Fe<sub>62</sub>Co<sub>24</sub>B<sub>14</sub> metallic glass | ML-r²SCAN (remark: a learned potential made the glass) | density: 7.73 g/cm^3
amorphous Hf63Al16Zr11Lu10 oxide | ML-r2SCAN+rVV10 (remark: a learned potential made the glass) | density: 8.26 g/cm^3
amorphous 72TiO<sub>2</sub>-28HfO<sub>2</sub> (mol%) | ML-r2SCAN+rVV10 (remark: a learned potential made the glass) | density: 5.61 g/cm^3
a-Co<sub>60</sub>B<sub>12</sub>P<sub>28</sub> | ML-r²SCAN (remark: a learned potential made the glass) | density: 7.24 g/cm^3
a-Si<sub>0.85</sub>P<sub>0.15</sub>O<sub>1.779</sub>N<sub>0.198</sub> | ML-r2SCAN+rVV10 (remark: a learned potential made the glass) | density: 2.35 g/cm^3
a-As<sub>29</sub>S<sub>36</sub>Se<sub>35</sub> | ML-r2SCAN+rVV10 (remark: a learned potential made the glass) | density: 3.60 g/cm^3
amorphous 41.8Ta<sub>2</sub>O<sub>5</sub>-31.2HfO<sub>2</sub>-27SiO<sub>2</sub> (mol%) | ML-r2SCAN+rVV10 (remark: a learned potential made the glass) | density: 6.85 g/cm^3
a-Ca<sub>0.69</sub>La<sub>0.31</sub>O<sub>0.462</sub>N<sub>0.462</sub> | ML-r2SCAN+rVV10 (remark: a learned potential made the glass) | density: 3.99 g/cm^3
amorphous 98HfO<sub>2</sub>-2Y<sub>2</sub>O<sub>3</sub> (mol%) | ML-r2SCAN+rVV10 (remark: a learned potential made the glass) | density: 9.37 g/cm^3
a-Sb<sub>34</sub>In<sub>9</sub>Te<sub>57</sub> | ML-r2SCAN+rVV10 (remark: a learned potential made the glass) | density: 5.86 g/cm^3
amorphous 65.1ZrO<sub>2</sub>-14.3La<sub>2</sub>O<sub>3</sub>-20.6SiO<sub>2</sub> (mol%) | ML-r2SCAN+rVV10 (remark: a learned potential made the glass) | density: 5.21 g/cm^3
amorphous 57.1SiO<sub>2</sub>-23.4Lu<sub>2</sub>O<sub>3</sub>-13ZrO<sub>2</sub>-6.5B<sub>2</sub>O<sub>3</sub> (mol%) | ML-r2SCAN+rVV10 (remark: a learned potential made the glass) | density: 5.09 g/cm^3
Pt<sub>49</sub>Co<sub>21</sub>Zr<sub>30</sub> metallic glass | ML-r²SCAN (remark: a learned potential made the glass) | density: 12.64 g/cm^3
a-Si<sub>63</sub>Ge<sub>17</sub>Se<sub>20</sub> | ML-r2SCAN+rVV10 (remark: a learned potential made the glass) | density: 3.63 g/cm^3
a-Sn<sub>5</sub>Te<sub>95</sub> | ML-r2SCAN+rVV10 (remark: a learned potential made the glass) | density: 5.85 g/cm^3
amorphous Te52Sn36Si12 oxide | ML-r2SCAN+rVV10 (remark: a learned potential made the glass) | density: 5.43 g/cm^3
amorphous Si96P4 oxide | ML-r2SCAN+rVV10 (remark: a learned potential made the glass) | density: 2.22 g/cm^3
a-As<sub>16</sub>Ge<sub>6</sub>Sb<sub>5</sub>Te<sub>73</sub> | ML-r2SCAN+rVV10 (remark: a learned potential made the glass) | density: 5.56 g/cm^3
a-Si<sub>18</sub>Sb<sub>5</sub>Te<sub>25</sub>Se<sub>52</sub> | ML-r2SCAN+rVV10 (remark: a learned potential made the glass) | density: 4.26 g/cm^3
Pt<sub>70</sub>Al<sub>26</sub>B<sub>4</sub> metallic glass | ML-r²SCAN (remark: a learned potential made the glass) | density: 13.62 g/cm^3
amorphous 55.6B<sub>2</sub>O<sub>3</sub>-38.7SiO<sub>2</sub>-5.6Al<sub>2</sub>O<sub>3</sub> (mol%) | ML-r2SCAN+rVV10 (remark: a learned potential made the glass) | density: 2.05 g/cm^3
amorphous 66MgO-34HfO<sub>2</sub> (mol%) | ML-r2SCAN+rVV10 (remark: a learned potential made the glass) | density: 5.90 g/cm^3
amorphous Hf32Zr32Al20Si16 oxynitride with 12% N | ML-r2SCAN+rVV10 (remark: a learned potential made the glass) | density: 6.06 g/cm^3
amorphous Ge20Sb26S41Te13 | ML-r2SCAN+rVV10 (remark: a learned potential made the glass) | density: 4.39 g/cm^3